Surrogate-model predictions for materials that may not exist (not first-principles results)

Calculations on a-Si<sub>0.51</sub>Ge<sub>0.32</sub>Al<sub>0.17</sub>O<sub>x</sub> with ML-r2SCAN+rVV10 (remark: a learned potential made the glass) yield a density of 2.78 g/cc.

Calculations on the (10-12) surface plane of GaN<sub>3</sub>Ti<sub>2</sub>V<sub>2</sub> in P6<sub>3</sub>/mmc with ML-RPBE yield a ΔE_O (RPBE) of -1.91 eV.